- SrHgCl3 in Pnma: ML-r2SCAN + spin-orbit coupling SOC-induced spin-splitting parameter α (conduction band) 0.0000 eV Å
- CsCr3Sb2Se8 in Pna21: ML-r2SCAN and HSE06 total IR intensity 2736 km/mol
- Na2KPO4 in #44: ML-r2SCAN shifted to the HSE06 gap direct absorption coefficient at 589 nm 0.0 per μm
- Pb(111) on BeAl2O4(101) (olivine structure): ML-r2SCAN+rVV10 (remark: this method failed a lab check) θ_c 78 deg
- La3Sr2Au3Sn in Amm2: ML-r2SCAN meta-GGA density of states at the Fermi level 0.664 per eV per atom
- Ba2Ir3CuSb4 in P-4m2: ML-r2SCAN meta-GGA ε″ (interband, 1.5 eV) 15.0
- Mn7P4 in P-6m2: ML-r2SCAN+rVV10 elastic constant C11 238 GPa
- Ba6RaO7 in #148: ML-r2SCAN meta-GGA elastic modulus (E) 89 GPa